amorphous SiO2/HfO2 with an oxide layer of 50% Ca and 50% Tm
functional: ML-DFT (r2SCAN)
remark: a learned potential made the glass; this method failed a lab check; the HfO2 is largely crystalline
ΔVt: -0.597 V

amorphous SiO2/HfO2 with a mixed-oxide dipole layer (50% Pa, 50% Sm, 10.9×10¹⁴ cations/cm²)
functional: ML-DFT (r2SCAN)
remark: a learned potential made the glass; this method failed a lab check; the HfO2 is largely crystalline
ΔVt: -0.244 V

amorphous SiO2–HfO2 dielectric stack incorporating a layer of Li–Mg–O with cation fractions of 75% Li and 25% Mg
functional: ML-DFT (r2SCAN)
remark: a learned potential made the glass; this method failed a lab check; the HfO2 is largely crystalline
ΔVt: -0.750 V

amorphous SiO2–HfO2 dielectric stack incorporating a layer of Na–Ga–O with cation fractions of 75% Na and 25% Ga
functional: ML-DFT (r2SCAN)
remark: a learned potential made the glass; this method failed a lab check; the HfO2 is largely crystalline
ΔVt: -1.212 V

amorphous SiO2–HfO2 dielectric stack incorporating a layer of Ti–La–O with cation fractions of 75% Ti and 25% La
functional: ML-DFT (r2SCAN)
remark: a learned potential made the glass; this method failed a lab check; the HfO2 is largely crystalline
ΔVt: -0.219 V

amorphous SiO2/HfO2 with an oxide layer of 50% P and 50% Y
functional: ML-DFT (r2SCAN)
remark: a learned potential made the glass; this method failed a lab check; the HfO2 is largely crystalline
ΔVt: -0.332 V

amorphous SiO2/HfO2 with a dipole layer of Sn oxide (10.9×10¹⁴ cations/cm²)
functional: ML-DFT (r2SCAN)
remark: a learned potential made the glass; this method failed a lab check; the HfO2 is largely crystalline
ΔVt: -0.016 V

amorphous SiO2–HfO2 dielectric stack incorporating a layer of Ca–Hg–O with cation fractions of 75% Ca and 25% Hg
functional: ML-DFT (r2SCAN)
remark: a learned potential made the glass; this method failed a lab check; the HfO2 is largely crystalline
ΔVt: -1.011 V

amorphous SiO2–HfO2 dielectric stack incorporating a layer of Mg–Eu–O with cation fractions of 75% Mg and 25% Eu
functional: ML-DFT (r2SCAN)
remark: a learned potential made the glass; this method failed a lab check; the HfO2 is largely crystalline
ΔVt: -0.367 V

amorphous SiO2–HfO2 dielectric stack incorporating a layer of Sc–Ti–O with cation fractions of 50% Sc and 50% Ti
functional: ML-DFT (r2SCAN)
remark: a learned potential made the glass; this method failed a lab check; the HfO2 is largely crystalline
ΔVt: -0.070 V

amorphous SiO2–HfO2 dielectric stack incorporating a layer of La–Nd–O with cation fractions of 75% La and 25% Nd
functional: ML-DFT (r2SCAN)
remark: a learned potential made the glass; this method failed a lab check; the HfO2 is largely crystalline
ΔVt: -0.631 V

amorphous SiO2/HfO2 with a mixed-oxide dipole layer (50% Sc, 50% Ta, 3.6×10¹⁴ cations/cm²)
functional: ML-DFT (r2SCAN)
remark: a learned potential made the glass; this method failed a lab check; the HfO2 is largely crystalline
ΔVt: -0.094 V